Read every value below as a machine-learned estimate of what the stated method would give, not as a calculation or measurement. Some random noise has been added.

ML-r2SCAN+rVV10 predicts the relaxed film-substrate work of separation for a film of Ag(111) on W2C(111) (ζ-Fe2N structure) with 8.2e14 S atoms per square centimetre at the interface (remark: this method has passed no lab check, and failed one on pairs that react) to be 1.11 J/m².
ML-r2SCAN+rVV10 puts the interfacial work of separation for corundum-type Ga2O3(11-20) covered first with an amount of N equivalent to 0.45 ML and then with Rh(001) (remark: this method failed a lab check: a work of adhesion's change between two substrates) at 0.5 J/m².
The work of separation after relaxation obtained with ML-r2SCAN for zinc blende-type SiC(110) coated with Cd(0001), with a sheet density of 1.2e15 Zr atoms per cm² at the boundary (remark: not checked against measurements) is about 2.0 J/m2.
Entry for NiAl(110) bonded to LiAlO2(100) (γ-LiAlO2 structure) with 9.4 atoms/nm² of S in between (remark: this method failed a lab check: a work of adhesion's change between two substrates): ML-r2SCAN+rVV10 impurity-modified work of separation = about 0.71 J/m2.
The ML-r2SCAN prediction for the work of separation of NiAl(110) deposited over F at a coverage of 2/3 ML on rock salt-type HfN(001) (remark: not checked against measurements) is 0.4 J/m².
For the Nb(110)/BaO-ended cubic perovskite-type BaTiO3(001) boundary decorated with B at 1/2 monolayer coverage (remark: not checked against measurements), we find the ML-r2SCAN relaxed work of adhesion to be 1.0 J/m2.
In the ML-r2SCAN description of the K(110)/rock salt-type TaN(110) stack with an amount of S equivalent to 1.67 ML between the layers (remark: not checked against measurements), the relaxed work of separation (impurity left on the energetically preferred surface) is about 1.5 J/m2.
In this work, the relaxed work of separation (cost per unit area of detaching the film, with the impurity on the more favourable face) for In(101) on LaGaO3(120) (orthorhombic perovskite structure) with 1.19 ML of B where the two meet (remark: this method failed a lab check: a work of adhesion's change between two substrates) at the ML-r2SCAN+rVV10 level is 1.2 J/m2.
Question: For Al(001) deposited over C at 6.6 atoms per nm² on VN(001) (rock salt structure) (remark: this method has passed no lab check, and failed one on pairs that react), what is the relaxed adhesion energy (work per area to split the interface, minimized over which surface keeps the impurity) in ML-r2SCAN+rVV10? Answer: 1.0 J/m².
Evaluating the relaxed interfacial work of separation for the Zn(0001)/orthorhombic perovskite-type LaScO3(100) junction incorporating 2/3 ML of H (remark: not checked against measurements) with ML-r2SCAN gives about 0.6 J/m2.
ML-r2SCAN predicts the film-substrate work of separation (including relaxation, with the impurity remaining on the surface where it is more stable) for an interface holding 0.29 ML of B between Os(0001) and monoclinic tungsten trioxide-type WO3(001) (remark: not checked against measurements) to be 1.0 J/m2.
For the relaxed work of separation for Ni(111) on Hf-ended orthorhombic perovskite-type SrHfO3(010) with Cl at 1/2 monolayer coverage trapped beneath the film (remark: this method failed a lab check: a work of adhesion's change between two substrates), the ML-r2SCAN+rVV10 value is about 0.76 J/m².
Estimated work of separation (relaxed separated slabs minus the joined interface, per unit area, with the impurity on its preferred side) for Ta(110) deposited over an amount of O equivalent to 0.41 ML on molybdenum disilicide-type WSi2(101) (remark: this method has passed no lab check, and failed one on pairs that react) (ML-r2SCAN+rVV10): 1.85 J/m2.
Q: What is the ML-r2SCAN+rVV10 relaxed separation energy per unit area for the RuAl(110)/YAlO3(100) (orthorhombic perovskite structure) interface after the addition of B at an areal density of 2.6 nm^-2 (remark: this method failed a lab check: a work of adhesion's change between two substrates)? A: about 1.79 J/m2.
In the case of Sn(100)/ζ-Fe2N-type W2C(111) with 10.2 atoms/nm² of F between film and substrate (remark: this method has passed no lab check, and failed one on pairs that react), the relaxed work of separation (cost per unit area of detaching the film, with the impurity on the more favourable face) from ML-r2SCAN+rVV10 is 0.5 J/m².
Checked the ML-r2SCAN relaxed separation work for Mo(110) on rock salt-type TaN(001) with 1.0e15 Ti atoms per square centimetre trapped beneath the film (remark: not checked against measurements) and got 3.5 J/m².
The work of separation after relaxation obtained with ML-r2SCAN+rVV10 for Ag(001) bonded to SnO2(101) (rutile structure) with 6.1 atoms of H per square nanometre in between (remark: this method failed a lab check: a work of adhesion's change between two substrates) is 0.7 J/m2.
Using ML-r2SCAN+rVV10, we find that the impurity-modified work of separation for the Sn(100)/W5Si3-type Mo5Si3(101) junction incorporating F at a coverage of 0.17 ML (remark: this method has passed no lab check, and failed one on pairs that react) is 1.59 J/m².
